dichromium boride (Fddd, no. 70) / ML-r²SCAN / unscreened plasma frequency: 2.39 eV
Zr-Rh-Au compound ZrRh3Au4 (Immm, no. 71) / ML-r²SCAN / unscreened plasma frequency: 3.61 eV
ZrRhIrZn (I-4m2) / ML-r²SCAN / unscreened plasma frequency: 4.01 eV
Ca2LaMg6Pd3Pt3 (P4/nmm, no. 129) / ML-r²SCAN / unscreened plasma frequency: 3.84 eV
Ni-Pd-Al compound Ni4Pd3Al (P4/mmm, no. 123) / ML-r²SCAN / unscreened plasma frequency: 4.91 eV
Rb4Sr8Y2AgAu3 (P-1, no. 2) / ML-r²SCAN / unscreened plasma frequency: 1.61 eV
Ca-Cu-Ga-Bi compound Ca2Cu3Ga4Bi (P-4m2, no. 115) / ML-r²SCAN / unscreened plasma frequency: 4.78 eV
Ti-V-Co-Rh compound TiVCo8Rh2 (F-43m, no. 216) / ML-r²SCAN / unscreened plasma frequency: 3.11 eV
Fe-Ga-Al compound Fe3GaAl2 (P6_3/mmc, no. 194) / ML-r²SCAN / unscreened plasma frequency: 2.99 eV
Nb-Mn-Ni-Os compound Nb2MnNi3Os4 (P-4m2, no. 115) / ML-r²SCAN / unscreened plasma frequency: 3.12 eV
HfMnAl3Ni7 (Cmmm) / ML-r²SCAN / unscreened plasma frequency: 3.29 eV
LaGeNbSe5 (P1, no. 1) / ML-r2SCAN+rVV10 / unscreened plasma frequency: 1.13 eV
Ta-Nb-Hg compound Ta2NbHg (P4/nmm, no. 129) / ML-r2SCAN+rVV10 / unscreened plasma frequency: 4.76 eV
Sr-Y-Pd compound SrY2Pd3 (P4/mmm, no. 123) / ML-r²SCAN / unscreened plasma frequency: 5.19 eV
Mn5Te2Pd11Au18 (P-3m1, no. 164) / ML-r2SCAN, from the Fermi surface / mean plasma energy ħω_p: 3.87 eV
Sr2Pd4As3P (P-4m2) / ML-r²SCAN / unscreened plasma frequency: 4.01 eV
Zr-Cr-Fe compound Zr2CrFe3 (Amm2, no. 38) / ML-r²SCAN / unscreened plasma frequency: 2.29 eV
Zr-Pt-Al compound Zr2Pt16Al (R3m, no. 160) / ML-r²SCAN / unscreened plasma frequency: 3.29 eV
La-Au-In compound LaAu5In7 (Imm2, no. 44) / ML-r²SCAN / unscreened plasma frequency: 4.28 eV
Sc11Ge2Bi3S2 (P4/mmm, no. 123) / ML-r²SCAN / unscreened plasma frequency: 2.35 eV
Ti-Zn-Co compound TiZn2Co (F-43m, no. 216) / ML-r²SCAN / unscreened plasma frequency: 2.97 eV
Ba2IrHfO6 (P63mc) / ML-r²SCAN / unscreened plasma frequency: 1.02 eV
GdNb10Ga2Cu5Os8 (R-3m) / ML-r²SCAN / unscreened plasma frequency: 2.68 eV
Hf-Cu-In compound HfCuIn (Cmcm, no. 63) / ML-r²SCAN / intraband plasma energy at the r2SCAN level: 3.67 eV
cobalt antimonide Co7Sb3 (C2/m, no. 12) / ML-r²SCAN / unscreened plasma frequency: 3.35 eV
Sc-Ir-Ga compound Sc4IrGa12 (Im-3m, no. 229) / ML-r²SCAN / unscreened plasma frequency: 3.66 eV
nickel vanadium selenide NiV2Se4 (P-3m1, no. 164) / ML-r2SCAN+rVV10 / unscreened plasma frequency: 1.12 eV
SiGeIr (Pnnm, no. 58) / ML-r²SCAN / unscreened plasma frequency: 4.78 eV
Ba4Sr3Hf3In3 (C2/m) / ML-r²SCAN / unscreened plasma frequency: 1.46 eV
Sr-Mg-In-Ga compound Sr2MgIn5Ga5 (Imm2, no. 44) / ML-r²SCAN / unscreened plasma frequency: 4.53 eV
La16Zr4ScTiC (I4mm, no. 107) / ML-r²SCAN / unscreened plasma frequency: 2.14 eV
hafnium zirconium oxide HfZr4O (C2/c, no. 15) / ML-r2SCAN+rVV10 / unscreened plasma frequency: 2.34 eV